Calculated results with some random noise added

approximate HSE06 run on hexagonal La2O3 (P-3m1), aluminum at a lanthanum site paired with an oxygen atom at an interstitial site finished: E(+1/0) − E_VBM = 0.87 eV
approximate HSE06 run on zinc-blende ZnSe, nearest-neighbour pair of the V_Zn defect and the N-on-Se substitution (remark: N_Se–v_Zn can rearrange into a lower defect) finished: thermodynamic charge transition level (-2/-3) from the valence band = 2.63 eV
approximate HSE06 run on α-Al2O3, Ca in place of one Al atom next to Cl substituting for O finished: +1/0 level relative to the VBM = 1.16 eV
approximate HSE06 run on β-Ga2O3, single S atom replacing O paired with the O interstitial at nearest-neighbour distance (remark: S_O–O_i(+4) can rearrange into a lower defect; S_O–O_i(+4) may not be converged; S_O–O_i(+2) has rearranged away from the named sites; the host may rearrange around S_O–O_i(+4)) finished: thermodynamic +4/+2 level above the valence band = 0.36 eV
approximate HSE06 run on HfO2 (Pca21), vacancy on the O site finished: ε(0/-1) above the valence band maximum = 5.22 eV
approximate HSE06 run on fluorite CaF2, H interstitial paired with F at an interstitial site at nearest-neighbour distance finished: position of the 0/-2 level above the VBM = 6.72 eV
approximate HSE06 run on anatase TiO2, Mg on Ti's site next to Y on Ti's site (remark: the host may rearrange around Mg_Ti–Y_Ti(+1); a lower state of Mg_Ti–Y_Ti(+1) may be missing; the host may rearrange around Mg_Ti–Y_Ti(0)) finished: energy of the +1/0 transition above the valence band top = 1.35 eV
approximate HSE06 run on hexagonal BN, C on B's site next to C on B's site finished: +1/0 level, VBM-referenced = 3.82 eV
approximate HSE06 run on bixbyite In2O3, Ge substituting for In and C on the O sublattice side by side (remark: the host may rearrange around C_O–Ge_In(+7); C_O–Ge_In(+7) may not be converged; the host may rearrange around C_O–Ge_In(+5); C_O–Ge_In(+5) may not be converged) finished: ε(+7/+5) above the valence band maximum = 1.18 eV
approximate HSE06 run on Hf0.5Zr0.5O2 in hafnia's polar orthorhombic form, with Hf and Zr in alternate (001) planes, fluorine replacing an oxygen atom next to tungsten at a hafnium site finished: position of the +1/0 level above the VBM = 4.21 eV
approximate HSE06 run on 4H-SiC, 1NN complex of one O atom in an interstitial position with the B_C substitutional defect finished: +1/-1 level, VBM-referenced = 1.98 eV
approximate HSE06 run on quartz (SiO2) (P3221), interstitial Cu immediately neighbouring Mg on the Si sublattice (remark: Mg_Si–Cu_i(+1) can rearrange into a lower defect; Mg_Si–Cu_i(0) can rearrange into a lower defect; Mg_Si–Cu_i can rearrange into a lower defect) finished: +1/0 level, VBM-referenced = 0.98 eV